{"compound": "AcNa₉S₁₂Si₄", "space_group": "C2", "system": "missing actinium atom", "method": "ML-r²SCAN with HSE06 band edges", "remark": "further charges may be stable", "trap level Et − Ev (0/-1) [eV]": 1.02}
{"compound": "Mg₃Se₄Zn", "space_group": "P4̄3m", "system": "lithium atom occupying a magnesium lattice site", "method": "ML-r²SCAN+rVV10 with HSE06 band edges", "remark": "further charges may be stable", "trap level Et − Ev (0/-1) [eV]": 0.95}
{"compound": "GeSi3", "space_group": "P-4m2", "system": "In on Ge's site", "method": "ML-r²SCAN with HSE06 band edges", "remark": "further charges may be stable", "trap level Et − Ev (0/-1) [eV]": 0.04}
{"compound": "AgNbRb₂S₄", "space_group": "Fddd", "system": "nitrogen atom occupying a sulfur lattice site", "method": "ML-DD-RSH-CAM", "remark": "further charges may be stable", "trap level Et − Ev (0/-1) [eV]": 1.70}
{"compound": "Ca₂O₄Ti", "space_group": "Pnma", "system": "aluminum atom occupying a titanium lattice site", "method": "ML-r²SCAN with HSE06 band edges", "remark": "further charges may be stable", "trap level Et − Ev (0/-1) [eV]": 1.86}
{"compound": "NaO₈PrS₂", "space_group": "P1̄", "system": "nitrogen atom occupying an oxygen lattice site", "method": "ML-r²SCAN with HSE06 band edges", "remark": "further charges may be stable; 4f levels left out", "trap level Et − Ev (0/-1) [eV]": 2.93}
{"compound": "aluminum nitride", "space_group": "P6₃mc", "system": "carbon atom occupying a nitrogen lattice site", "method": "ML-PBE0", "remark": "further charges may be stable", "trap level Et − Ev (0/-1) [eV]": 2.02}
{"compound": "cadmium selenide", "space_group": "P6₃mc", "system": "nitrogen atom occupying a selenium lattice site", "method": "ML-r²SCAN+rVV10 with HSE06 band edges", "remark": "further charges may be stable", "trap level Et − Ev (0/-1) [eV]": 0.18}
{"compound": "As₂Ca₂Mg", "space_group": "Cmc2₁", "system": "lithium atom occupying a magnesium lattice site", "method": "ML-r²SCAN+rVV10 with HSE06 band edges", "remark": "further charges may be stable", "trap level Et − Ev (0/-1) [eV]": 0.05}
{"compound": "scandium disilicate", "space_group": "C2/m", "system": "cobalt atom occupying a scandium lattice site", "method": "ML-r²SCAN with HSE06 band edges", "remark": "further charges may be stable", "trap level Et − Ev (0/-1) [eV]": 2.75}
{"compound": "B6O", "space_group": "R-3m", "system": "N on O's site", "method": "ML-DD-RSH-CAM", "remark": "further charges may be stable", "trap level Et − Ev (0/-1) [eV]": 1.68}
{"compound": "AlSbTeZn", "space_group": "R3m", "system": "nitrogen atom occupying a tellurium lattice site", "method": "ML-r²SCAN+rVV10 with HSE06 band edges", "remark": "further charges may be stable", "trap level Et − Ev (0/-1) [eV]": 0.05}
{"compound": "S₃Se₂₁Sr₈", "space_group": "P6₃/mmc", "system": "phosphorus atom occupying a selenium lattice site", "method": "ML-r²SCAN+rVV10 with HSE06 band edges", "remark": "further charges may be stable", "trap level Et − Ev (0/-1) [eV]": 0.87}
{"compound": "SZO", "space_group": "R3̄c", "system": "zirconium-on-strontium antisite", "method": "ML-DD-RSH-CAM", "remark": "further charges may be stable", "trap level Et − Ev (0/-1) [eV]": 5.94}
{"compound": "HfHg₂Se₃", "space_group": "P2₁/m", "system": "mercury-on-selenium antisite", "method": "ML-HSE06", "remark": "further charges may be stable", "trap level Et − Ev (0/-1) [eV]": 0.95}
{"compound": "AlCoO3", "space_group": "Pnma", "system": "V on Co's site", "method": "ML-HSE06", "remark": "further charges may be stable", "trap level Et − Ev (0/-1) [eV]": 3.30}
{"compound": "gallium nitride", "space_group": "F4̄3m", "system": "carbon atom occupying a nitrogen lattice site", "method": "ML-r²SCAN with HSE06 band edges", "remark": "further charges may be stable", "trap level Et − Ev (0/-1) [eV]": 1.05}
{"compound": "AlAs₂K₃", "space_group": "P1̄", "system": "tin atom occupying an arsenic lattice site", "method": "ML-r²SCAN+rVV10 with HSE06 band edges", "remark": "further charges may be stable", "trap level Et − Ev (0/-1) [eV]": 0.72}
{"compound": "Ga9Cu3Te2P4Se6", "space_group": "I-4m2", "system": "P on Se's site", "method": "ML-r²SCAN with HSE06 band edges", "remark": "further charges may be stable", "trap level Et − Ev (0/-1) [eV]": 0.20}
{"compound": "Ag2ZnSnTe4", "space_group": "I-4", "system": "N on Te's site", "method": "ML-DD-RSH-CAM", "remark": "further charges may be stable", "trap level Et − Ev (0/-1) [eV]": 0.02}
{"compound": "zirconium dioxide", "space_group": "P2₁/c", "system": "nickel atom occupying a zirconium lattice site", "method": "ML-PBE0", "remark": "further charges may be stable", "trap level Et − Ev (0/-1) [eV]": 1.28}
{"compound": "calcium gallate", "space_group": "Pna2₁", "system": "magnesium atom occupying a gallium lattice site", "method": "ML-r²SCAN with HSE06 band edges", "remark": "further charges may be stable", "trap level Et − Ev (0/-1) [eV]": 1.55}
{"compound": "gallium phosphide", "space_group": "F4̄3m", "system": "missing phosphorus atom", "method": "ML-r²SCAN with HSE06 band edges", "remark": "further charges may be stable", "trap level Et − Ev (0/-1) [eV]": 1.34}
{"compound": "Ac₆HfO₁₈Sr₇", "space_group": "P6₃mc", "system": "lithium atom occupying a strontium lattice site", "method": "ML-HSE06", "remark": "further charges may be stable", "trap level Et − Ev (0/-1) [eV]": 0.77}